Machine-learning estimates, not calculations

A niobium-on-silicon substitution next to interstitial hydrogen in low quartz (silicon dioxide) was studied in ML-predicted HSE06, where its binding energy (positive if they attract) (Nb_Si(-1) + H_i(-1) → Nb_Si–H_i(-2)) equals -0.11 eV.

An indium-on-hafnium substitution next to a tungsten-on-hafnium substitution in monoclinic ordered Hf0.5Zr0.5O2 (Pc) (chemically ordered alloy) was studied in ML-HSE06, where its binding energy (positive if they attract) (In_Hf(-1) + W_Hf(+1) → In_Hf–W_Hf(0)) equals 0.27 eV.